We used a machine-learned model to estimate what the named method would give for every value below; these are not calculations or measurements. Some random noise has been added.

The work of adhesion (energy per area to part the interface into relaxed surfaces, leaving the impurity where the energy is lower) obtained with estimated r²SCAN for Ir(001) deposited over an amount of C equivalent to 0.80 ML on VN(110) (remark: not checked against measurements) is 2.4 J m⁻².
The estimated HSE06 functional places the association energy (positive if bound) for neutral pair from neutral constituents for a pair made of a substitutional F impurity and a substitutional In impurity in α-Ge at 1.48 eV.
Evaluating the E_b (energy cost of separating the pair) for neutral pair from neutral constituents for the complex formed by substitutional Sc on the Ge site and a Zn interstitial defect in zinc blende SiGe (F-43m, #216, ordered arrangement of the alloy atoms) with estimated HSE06 gives about 3.44 eV.
In the estimated r2SCAN+rVV10 description of Al(001) on Mo2C(110) with 0.19 ML of Si between them (remark: this method has passed no lab check, and failed one on pairs that react), the impurity-modified work of separation is about 2.98 J m⁻².
This section concerns a layer of Al3Sc(111) on a substrate of B-terminated VB2(0001) with H impurities at 4.3e14 cm⁻² sandwiched between them (remark: this method has passed no lab check, and failed one on pairs that react), whose relaxed separation work in estimated r2SCAN+rVV10 is about 2.60 J m⁻².
For an interface between ScRu and Si(111) containing substitutional In on the Si site (remark: an idealized interface), estimated r²SCAN gives the segregation energy per atom (most stable interface position minus a position inside the semiconductor) as about -1.6 eV.
The estimated r²SCAN relaxed separation work for the Pt(111)/PtCoO2(01-12) interface after the addition of 7.7 atoms/nm² of H (remark: not checked against measurements) is about 1.13 J m⁻².
The value we adopt for the estimated HSE06 E_b (energy cost of separating the pair) for neutral pair from neutral constituents of bromine replacing nitrogen paired with vanadium at an interstitial site in BN (No. 216) is 0.2 eV.
Estimated HSE06 predicts the binding energy for neutral defects (isolated defects minus complex) for the Na_Ge-F_O complex in tetragonal GeO2 to be 4.7 eV.
Using estimated r2SCAN+rVV10, we find that the relaxed work of separation (impurity left on the energetically preferred surface) for the RuAl(110)/MgAl2O4(001) interface after the addition of 8.4e14 atoms/cm² of S (remark: this method failed a lab check: a work of adhesion's change between two substrates) is 0.5 J m⁻².
The value we adopt for the estimated HSE06 pairing energy for neutral pair from neutral constituents (positive if bound) of a gold substitutional on zirconium next to sulfur at an interstitial site (Au_Zr–S_i) in zircon (ZrSiO4) is about 2.8 eV.
Next is substitutional As at the interface between Ag and Ge(001) (remark: an idealized interface), where estimated r²SCAN puts the segregation energy (negative when the best interface site is more stable than a site inside the semiconductor) at about -1.1 eV.
We report the estimated HSE06 binding energy (neutral pair from neutral constituents, energy released on pairing) for a substitutional N impurity at the Ge site next to interstitial Fe in zinc-blende Si0.5Ge0.5 (modeled as an ordered alloy) as 2.2 eV.
